Learned estimates of DFT results for real and hypothetical materials

ML-r2SCAN run on In8CuLa2 (space group P4/mmm, No. 123) finished: highest plasma frequency = 4.9 eV
ML-r2SCAN run on LiZn12 (space group I4/mmm) finished: highest plasma frequency = 7.0 eV
ML-r2SCAN run on LiSrSi (space group P2_1/c, No. 14) finished: highest plasma frequency = 1.8 eV
ML-r2SCAN run on Ni3MnSc4 (space group I4/mmm, No. 139) finished: highest plasma frequency = 4.9 eV
ML-r2SCAN run on SrB2C2 (space group P4/mbm, No. 127) finished: highest plasma frequency = 1.2 eV
ML-r2SCAN run on ZnRu6Ta5 (space group Cmmm, No. 65) finished: highest plasma frequency = 4.2 eV
ML-r2SCAN run on Fe2Ru3 (space group I4/mmm) finished: highest plasma frequency = 4.3 eV
ML-r2SCAN run on Zr6AlRh5 (space group P6322) finished: highest plasma frequency = 2.8 eV
ML-r2SCAN run on Nb5Au4Si4 (space group I4/m) finished: highest plasma frequency = 3.0 eV
ML-r2SCAN run on Bi2NiCoZr4 (space group Pm, No. 6) finished: highest plasma frequency = 2.2 eV
ML-r2SCAN run on InCu2SrSi (space group Amm2, No. 38) finished: highest plasma frequency = 5.3 eV
ML-r2SCAN run on Sc3Ni2Dy (space group P4/mmm) finished: highest plasma frequency = 4.6 eV